Ga3Se4 in P-1 was studied in ML-r2SCAN+rVV10 (remark: without LO-TO splitting), where its top zone-centre optical mode equals 298 cm⁻¹.

Within ML-r²SCAN, O6SnTa2 in R3 (remark: without LO-TO splitting) is found to have a top zone-centre optical mode of 937 cm⁻¹.

B2BaO6Sn in Immm was studied in ML-r²SCAN (remark: without LO-TO splitting), where its top zone-centre optical mode equals 1356 cm⁻¹.

Within ML-r2SCAN+rVV10, InK6MoO9Sr3 in P21/m (remark: without LO-TO splitting) is found to have a top zone-centre optical mode of 578 cm⁻¹.

Within ML-r2SCAN+U, Ba2Cr3F25Fe2Ni3 in C2/c (remark: without LO-TO splitting) is found to have a top zone-centre optical mode of 633 cm⁻¹.

BaCaNb4O12 in P4/mmm was studied in ML-r²SCAN (remark: without LO-TO splitting), where its top zone-centre optical mode equals 893 cm⁻¹.

Mn2Ni3O12 in P63mc was studied in ML-r2SCAN+U (remark: without LO-TO splitting), where its top zone-centre optical mode equals 877 cm⁻¹.

Within ML-r2SCAN+rVV10, Bi4MgS7 in P-3m1 (remark: without LO-TO splitting) is found to have a top zone-centre optical mode of 309 cm⁻¹.

Within ML-r²SCAN, CFO2Rb in P21/m (remark: without LO-TO splitting) is found to have a top zone-centre optical mode of 1650 cm⁻¹.

Cs2SSe in P1 was studied in ML-r²SCAN (remark: without LO-TO splitting), where its top zone-centre optical mode equals 376 cm⁻¹.

Cu4O17W5 in P-1 was studied in ML-r²SCAN (remark: without LO-TO splitting), where its top zone-centre optical mode equals 932 cm⁻¹.

Within ML-r²SCAN, TiC in P-6m2 (remark: without LO-TO splitting) is found to have a top zone-centre optical mode of 621 cm⁻¹.

Within ML-r2SCAN+rVV10, Ba8BiP4 in C2/m (remark: without LO-TO splitting) is found to have a top zone-centre optical mode of 242 cm⁻¹.

Within ML-r²SCAN, Mn6Co16S7 in R3m (remark: without LO-TO splitting) is found to have a top zone-centre optical mode of 427 cm⁻¹.

Within ML-r²SCAN, K2HgF4·H2O in Pbam (remark: without LO-TO splitting) is found to have a top zone-centre optical mode of 3608 cm⁻¹.

Within ML-r²SCAN, CaF6Pt in C2/m (remark: without LO-TO splitting) is found to have a top zone-centre optical mode of 639 cm⁻¹.

VGeBiMoO8 in P-1 was studied in ML-r2SCANh (remark: without LO-TO splitting), where its top zone-centre optical mode equals 841 cm⁻¹.

La6O13Zn4 in I-43m was studied in ML-r²SCAN (remark: without LO-TO splitting), where its top zone-centre optical mode equals 615 cm⁻¹.

Within ML-r²SCAN, AlLuS2Se in R3m (remark: without LO-TO splitting) is found to have a top zone-centre optical mode of 452 cm⁻¹.

Within ML-r²SCAN, SbCu2Ge2 in I4/mmm (remark: without LO-TO splitting) is found to have a top zone-centre optical mode of 225 cm⁻¹.

GaO3Y in Pnma was studied in ML-PBE0 (remark: without LO-TO splitting), where its top zone-centre optical mode equals 681 cm⁻¹.

Within ML-r²SCAN, BiO4P3S8Sc2 in R3m (remark: without LO-TO splitting) is found to have a top zone-centre optical mode of 997 cm⁻¹.

Within ML-r²SCAN, O3YZr in Pmn21 (remark: without LO-TO splitting) is found to have a top zone-centre optical mode of 639 cm⁻¹.

Within ML-r2SCAN+rVV10, Bi2ILaTe4 in Pca21 (remark: without LO-TO splitting) is found to have a top zone-centre optical mode of 157 cm⁻¹.

FeGe2LaO7 in P21/c was studied in ML-r2SCAN+U (remark: without LO-TO splitting), where its top zone-centre optical mode equals 867 cm⁻¹.

CoTaO4 in P2/c was studied in ML-r2SCAN+U (remark: without LO-TO splitting), where its top zone-centre optical mode equals 840 cm⁻¹.

MgNb2S4 in Pnnm was studied in ML-r²SCAN (remark: without LO-TO splitting), where its top zone-centre optical mode equals 441 cm⁻¹.

AgCFMnO3 in P-6c2 was studied in ML-r2SCAN+U (remark: without LO-TO splitting), where its top zone-centre optical mode equals 1503 cm⁻¹.

NiRh2V in R-3m was studied in ML-r²SCAN (remark: without LO-TO splitting), where its top zone-centre optical mode equals 271 cm⁻¹.

Within ML-r2SCAN+rVV10, BeCdSe2 in Pmc21 (remark: without LO-TO splitting) is found to have a top zone-centre optical mode of 516 cm⁻¹.

HoKMo2O8 in C2/c was studied in ML-HSE06 (remark: without LO-TO splitting), where its top zone-centre optical mode equals 957 cm⁻¹.

Within ML-r2SCAN+U, Ba3Mn2O9Zr in P21/c (remark: without LO-TO splitting) is found to have a top zone-centre optical mode of 774 cm⁻¹.